These calculated values have been blurred a little, so none is exact.

For the electron barrier of a cubic SmRh(111)/orthorhombic germanium monosulfide (100) stack (remark: this method failed a lab check: a barrier's change between two metals on one substrate; 4f levels left out), approximate r2SCAN+rVV10 with HSE06 band edges yields 0.25 eV.
Entry for As on N's site next to interstitial Ga in wurtzite GaN (P63mc): approximate DFT (r2SCAN) metastable transition level above valence band (+3/+2) = about 1.53 eV.
At the approximate DFT (r2SCAN) level, the energy relative to the main interface site (in place of Ge, in the interior of Si0.25Ge0.75) for selenium replacing germanium or silicon at the interface between the Ge layer and the Si0.25Ge0.75(001) substrate (incorporated dose: 1.59x10^14 at/cm2) (remark: the alloy is an ordered stand-in) is about 0.06 eV.
With exchange and correlation described by approximate r2SCAN+rVV10, the work of separation for Pt(001) on LiNbO3(11−20) (lithium niobate structure) (remark: this method failed a lab check: a work of adhesion's change between two substrates) is 0.9 J/m².
In the approximate hybrid DFT (HSE06) description of a Hf–Zn defect pair (HfAl–ZnAl) in sapphire (Al2O3) (remark: Hf_Al–Zn_Al(-2) is lower with its parts further apart; some electrons of Hf_Al(-2) may be the host's own), the binding energy (positive if they attract) (Fermi level at the conduction band's bottom) is -0.4 eV.
For a C–Mg defect pair (CAl–MgAl) in alpha-Al2O3 (R-3c), approximate DFT (r2SCAN) gives the binding energy (positive if they attract) (C_Al(+1) + Mg_Al(0) → C_Al–Mg_Al(+1)) as 0.61 eV.
Within the approximate r2SCAN (Ansatz, unrelaxed) approximation, the shift of the electron barrier for the P-on-Si defect in atomic layer 5 (site 8, next to 4 Si atoms) of the Si/amorphous Ti0.50Si0.50 junction, wide sample 1 takes the value -0.42 eV.
Approximate hybrid DFT (HSE06) predicts the binding energy (positive if they attract) (Fermi level at mid-gap) for F on O's site next to N on O's site in Si2N2O (Cmc21) to be about 1.03 eV.
Applied to Al migration by the interstitial mechanism in Ga2O3 (C2/m, β-phase, charge +3), approximate DFT (r2SCAN) gives the upper bound on the migration barrier (in all three dimensions) as 0.76 eV.
